| compound | symmetry | method | CBM effective mass [m_0] |
|---|---|---|---|
| Ruddlesden-Popper Ca4Mn3O10 | - | ML-r2SCAN+U | 0.67 |
| barium thorium sulfide BaThS3 | Cmcm | ML-r2SCAN meta-GGA | 0.66 |
| praseodymium niobium oxide PrNb3O9 | P21/m | ML-r2SCAN meta-GGA | 1.23 |
| CsCu7S4 | P1 | ML-r2SCAN meta-GGA | 0.40 |
| Rb2HgTe2I4Cl3 | C2/m | ML-r2SCAN+rVV10 | 0.62 |
| Rb2SeIF3 | Amm2 | ML-r2SCAN meta-GGA | 0.95 |
| C6H4CrErNO6 | P212121 | ML-r2SCAN+rVV10 | 15.9 |
| Rb2NaAt3 | P-3m1 | ML-r2SCAN+rVV10 | 0.265 |
| lithium indium bromide Li3InBr6 | C2/m | ML-r2SCAN+rVV10 | 0.77 |
| KNa3GdSc3O8 | Cc | ML-r2SCAN meta-GGA | 1.43 |
| CH6O2 | P21/c | ML-r2SCAN+rVV10 | 0.80 |
| strontium aluminum oxide Sr3Al4O9 | P-1 | ML-r2SCAN meta-GGA | 0.44 |
| RbCdAs | Pnma | ML-r2SCAN meta-GGA | 0.101 |
| potassium lutetium fluoride KLuF3 | P-1 | ML-r2SCAN meta-GGA | 0.56 |
| bismuth copper oxide BiCuO4 | I41md | ML-r2SCAN+U | 0.60 |
| Ge6SiO8 | P63mc | ML-r2SCAN meta-GGA | 0.86 |